Within ML-r²SCAN+U, Co2Cu6Fe3GeO12 [P-1] is found to have a static dielectric constant of 11.9.